All results below come from a machine-learned surrogate that estimates what the named method would give; none is a calculation or measurement. Some random noise has been added.

[estimated r2SCAN] The relaxed separation energy per unit area for Sb(0001) in contact with GaN(11-20) (wurtzite structure) across an interface containing S at a coverage of 1.29 ML (remark: not checked against measurements) is about 0.2 J/m².
Density functional theory with estimated r2SCAN+rVV10 puts the work of adhesion (energy per area to part the interface into relaxed surfaces, leaving the impurity where the energy is lower) for an interface holding 0.12 ML of C between Cu3Au(111) and MgO(001) (rock salt structure) (remark: this method failed a lab check: a work of adhesion's change between two substrates) at about 0.7 J/m2.
Checked the estimated r2SCAN separation energy per unit area (after relaxation, impurity kept on the side that minimizes the energy) for Cr(110) bonded to HfO2(-111) (baddeleyite structure) with F at an areal density of 8.0 nm^-2 in between (remark: not checked against measurements) and got about 0.79 J/m2.
Estimated r2SCAN+rVV10 | the Pt(001)/NaTaO3(120) (orthorhombic perovskite structure) stack with 1.2e15 atoms/cm² of O between the layers (remark: this method failed a lab check: a work of adhesion's change between two substrates) | relaxed film-substrate work of separation | 0.57 J/m2
